Wherever a method is named below, the value is a machine-learned estimate of what it would give, not a calculation or measurement. Some random noise has been added.

The binding energy Eb for neutral defects (positive means attraction) for Se on Si's site next to interstitial F in zinc-blende SiGe (F-43m, an ordered alloy), according to ML-predicted HSE, is 1.7 eV.
For the binding energy (positive if they attract) (between neutral defects) of a vanadium-for-gallium substitution adjacent to interstitial vanadium in GaSb-I, ML-predicted HSE yields about 1.8 eV.
According to ML-predicted r²SCAN, the separation energy per unit area (after relaxation, impurity kept on the side that minimizes the energy) for Au(111) in contact with Ti-terminated TiB2(0001) across an interface containing Mg at 0.57 monolayer coverage (remark: not checked against measurements) equals 2.8 J/m2.
The ML-predicted HSE result for the pair binding energy (neutral pair from neutral constituents, energy cost of separating the pair) of interstitial Cl next to interstitial F in diamond cubic Si (Fd-3m) is 0.77 eV.
Checked the ML-predicted r²SCAN impurity-modified work of separation for Ru(0001) on tungsten carbide-type TaN(10-10) with Ti at 1/4 monolayer coverage trapped beneath the film (remark: not checked against measurements) and got 2.39 J/m2.
Our ML-predicted r²SCAN estimate of the interfacial work of separation (both surfaces relaxed, impurity retained by the one that binds it more strongly) for the Ir(001)-on-corundum-type Al2O3(0001) interface carrying S at a coverage of 0.80 ML (remark: not checked against measurements) is 0.1 J/m2.
The E_b (positive = bound) for neutral pair from neutral constituents for the complex formed by an interstitial iron atom and hydrogen replacing oxygen (Fe_i–H_O) in rutile titanium dioxide (P42/mnm), according to ML-predicted HSE, is about 2.07 eV.
Within ML-predicted HSE, the binding energy E$_{b}$ (neutral pair from neutral constituents, energy cost of separating the pair) for the Bi$_{N}$-Nb$_{i}$ complex in zinc-blende BN comes to 0.2 eV.
This section concerns an overlayer of Sr(111) on V2C(111) with 2.2 atoms of S per square nanometre at the buried interface (remark: this method has passed no lab check, and failed one on pairs that react), whose work of separation in ML-predicted r²SCAN+rVV10 is 1.9 J/m2.
Within ML-predicted r²SCAN+rVV10, the work of separation (relaxed, with the impurity staying on whichever surface gives the lower energy) for Cu(001) bonded to W2C(111) with 6.1e14 atoms/cm² of C in between (remark: this method has passed no lab check, and failed one on pairs that react) comes to about 2.9 J/m2.
When the Cu interstitial at the Ge(111) face beneath a layer of TaSi2 (remark: an idealized interface) is treated with ML-predicted r²SCAN, the bulk-to-interface transfer energy (dopant energy at the best interface site minus that in the semiconductor) is -1.7 eV.
Using ML-predicted r²SCAN, we find that the relaxed work of separation (cost per unit area of detaching the film, with the impurity on the more favourable face) for RuAl(110) bonded to ReB2(10-10) with 13.0 Ti atoms per square nanometre in between (remark: not checked against measurements) is 4.7 J/m2.
The ML-predicted HSE value of the binding energy Eb (neutral pair from neutral constituents, positive means attraction) for the Co interstitial paired with the Ni interstitial in zinc-blende SiGe (an ordered alloy) is 1.11 eV.
Within ML-predicted r²SCAN, the work of separation for TiN(001) on TaSi2(10-11) with Al impurities at 9.9e14 cm⁻² trapped beneath the film (remark: not checked against measurements) comes to about 1.03 J/m2.
